Approximate values from a learned model for real and hypothetical materials (not simulated directly)

Au3Cu2Ga [Cc] by ML-HSE06 => net spin moment 0.00 Bohr magnetons per atom